Estimates, from a fitted model

ML-estimated bandgap [eV]
NdZn0.44Cu0.56TeO | 2.06
CuNaSe4 | 1.29
NaGaCl4 [P21/c] | 5.73
BaLa2Te4 | 1.48
CsGePrSe4 | 2.35
Bi0.04Ti0.96S2 | 0.71
Cs2Pb0.06Sn0.94Cl6 | 4.37
AsGeKO5 | 4.56
AgNb2S10Si | 1.78
O6Tb2TiZn | 3.48
Te0.275Rh0.275PbSe0.35S0.1 | 0.37
Tb4GaBiS9 | 2.03
Ag2BeSi0.8Ge0.2Te4 | 1.40
BBi3S9Te | 1.24
CoO4Y2 | 2.99
Cs2MgSn3Te8 | 1.06